ML-r2SCAN predicts that a film of crystalline NbW on a-ZrO2, with 7 O/nm² at the interface (remark: a learned potential made the glass; this method failed a lab check) has an effective work function of the metal on the dielectric of 4.12 eV.

ML-r²SCAN+rVV10 predicts that Cs2Hg3Ge2S8 [No. 2] has an isotopically pure average lattice thermal conductivity at 300 K (r2SCAN, BTE) of 0.44 W/(m K).

ML-r2SCAN predicts that the (131) surface of Ti3Al2Si4 [Fddd] has an E_surf of 1.69 J m-2.

ML-r2SCAN predicts that C16H15NO5 [P21] has a CBM effective mass of 9.5 m0.

ML-r2SCAN gives BaAu4Sn [No. 12] a ΔHf of -0.45 eV per atom.

ML-PBEsol predicts that GaSiCN [P3m1] has a K0 of 211 GPa.

ML-r²SCAN+rVV10 predicts that C9H10N4O2 [No. 2] has an estimated band gap of 2.83 eV.

ML-r²SCAN+rVV10 with HSE06 band edges predicts that Co(0001) deposited on orthorhombic perovskite-structured NaTaO3(010) has an electron injection barrier of 0.40 eV.